Values estimated by a neural network for real and hypothetical materials (not first-principles results).

GaGeAsTeSe glass (atomic ratio Ga:Ge:As:Te:Se = 11:18:39:26:6) by ML-r²SCAN+D3 (remark: a learned potential made the glass) -> formation energy -0.03 eV/atom
Al31Ta4.2La3.1O61.7 glass by ML-r²SCAN (remark: a learned potential made the glass) -> formation energy -3.16 eV/atom
amorphous Y72Sb23Ta5 oxynitride with 8% N by ML-r²SCAN (remark: a learned potential made the glass) -> formation energy -2.99 eV/atom
Si–Y–O–N glass (32.6 at.% Si, 2.5 at.% Y, 57.2 at.% O and 7.8 at.% N) by ML-r²SCAN (remark: a learned potential made the glass) -> formation energy -2.69 eV/atom
amorphous Al70Mg17Si13 oxide by ML-r²SCAN (remark: a learned potential made the glass) -> formation energy -3.06 eV/atom
Si12.8Y11.1Ta9.7O66.4 glass by ML-r²SCAN (remark: a learned potential made the glass) -> formation energy -3.22 eV/atom
SbSe glass (atomic ratio Sb:Se = 44:56) by ML-r²SCAN+D3 (remark: a learned potential made the glass) -> formation energy -0.17 eV/atom
amorphous As52Mg39Sc9 oxynitride with 14% N by ML-r²SCAN (remark: a learned potential made the glass) -> formation energy -2.23 eV/atom
GeSiS glass (atomic ratio Ge:Si:S = 27:15:58) by ML-r²SCAN+D3 (remark: a learned potential made the glass) -> formation energy -0.39 eV/atom
amorphous Si55La25Mg20 oxide by ML-r²SCAN (remark: a learned potential made the glass) -> formation energy -3.16 eV/atom
amorphous Si9Se91 by ML-r²SCAN+D3 (remark: a learned potential made the glass) -> formation energy -0.04 eV/atom
GaGeAsTeS glass (atomic ratio Ga:Ge:As:Te:S = 13:13:29:29:16) by ML-r²SCAN+D3 (remark: a learned potential made the glass) -> formation energy -0.11 eV/atom